Mg₃Te₃Se₂ (No. 191) / ML-r²SCAN+rVV10 / resistivity times mean free path along best axis: 16.6 ×10⁻¹⁶ Ω m²
Pb4MnAs6S14 (P21/c) / ML-r2SCAN / estimated band gap with spin-orbit coupling: 1.39 eV
V₂CuGa (No. 123) / ML-r2SCAN / elastic constant (C12): 139 GPa
Mn₉V₇PRh₇O₄₇ (No. 44) / ML-r²SCAN+U / log moment slope with log volume: 0.52